Task: estimate the ML-r²SCAN shifted to the HSE06 gap result for ReLaCaH₆ (space group F4̄3m).
Answer: Abbe number 11.3